Machine-learning estimates, not calculations

Formula & Method & Remark & Result \\
\hline
film of Pm$\bar{3}$n Mo$_3$Ge(100) on P$\bar{3}$1m CdAs$_2$O$_6$(10$\bar{1}$0) & ML-predicted r²SCAN+rVV10 & this method failed a lab check: work of separation & work of interfacial separation 3.7 J/m^2 \\
Fm-3m Au(110) on P-3m1 Ni2In3(01-11) & ML-predicted r²SCAN+rVV10 & - & work of interfacial separation 2.3 J/m^2 \\
film of I4$_1$/amd Zr$_9$S$_2$(001) on Im$\bar{3}$m W(100) & ML-predicted r²SCAN+rVV10 & - & work of interfacial separation 5.8 J/m^2 \\
Na(110) on Al-ended Ti2AlN(0001) (211 MAX structure) & ML-predicted r²SCAN+rVV10 & this method has passed no lab check, and failed one on pairs that react & work of separation (WoS) 0.9 J/m^2 \\
film of P6$_3$/mmc Zr$_3$Al$_3$C$_5$(0001) on I4/mmm In(001) & ML-predicted r²SCAN+rVV10 & - & work of interfacial separation 1.8 J/m^2 \\
film of Cmcm Hf$_3$AlN(001) on P4$_2$/mnm MgF$_2$(110) & ML-predicted r²SCAN+rVV10 & this method failed a lab check: work of separation & work of interfacial separation 0.9 J/m^2 \\
Pmmn Cu3Sn(001) on I-42d MgSiAs2(110) & ML-predicted r²SCAN+rVV10 & this method failed a lab check: work of separation & work of interfacial separation 1.2 J/m^2 \\
film of Cmcm ScGe(001) on C2/m As$_2$Te$_3$(001) & ML-predicted r²SCAN+rVV10 & this method failed a lab check: work of separation & work of interfacial separation 1.1 J/m^2 \\